# A fitted model's guesses for materials that may not exist

trigonal rubidium gallium uranium chloride (RbGaUCl$_{6}$) [P-31c] by ML-r2SCAN+U => hole DOS effective mass 7.1 mₑ
monoclinic LiBaB$_{5}$O$_{9}$ [P2$_{1}$/c] by ML-DFT (r2SCAN) => hole DOS effective mass 13.2 mₑ
LaScTl2Sn12Ge3Se19 [P-1] by ML-r2SCAN+rVV10 => hole DOS effective mass 0.97 mₑ
TcSbO2F8 [P21/c] by ML-r2SCAN+rVV10 => hole DOS effective mass 22.3 mₑ
orthorhombic Mg$_{2}$PN$_{3}$ [Pnna] by ML-DFT (r2SCAN) => hole DOS effective mass 2.07 mₑ
trigonal Gd$_{2}$TeS$_{2}$ [P-3m1] by ML-r2SCAN+rVV10 => hole DOS effective mass 0.98 mₑ
monoclinic rubidium aluminum phosphide (Rb$_{3}$Al$_{2}$P$_{3}$) [P2$_{1}$/m] by ML-r2SCAN+rVV10 => hole DOS effective mass 2.83 mₑ
tetragonal vanadium(V) oxide [P4$_{1}$22] by ML-r2SCAN+U+rVV10 => hole DOS effective mass 6.2 mₑ
CaYO2I [C2/m] by ML-DFT (r2SCAN) => hole DOS effective mass 3.34 mₑ
orthorhombic FrNa$_{2}$AlTlF$_{7}$ [Pmm2] by ML-DFT (r2SCAN) => hole DOS effective mass 6.6 mₑ
monoclinic K$_{3}$SiSe$_{3}$ [C2/m] by ML-r2SCAN+rVV10 => hole DOS effective mass 3.04 mₑ
Na4Li2Nb12O33 [R-3c] by ML-DFT (r2SCAN) => hole DOS effective mass 6.1 mₑ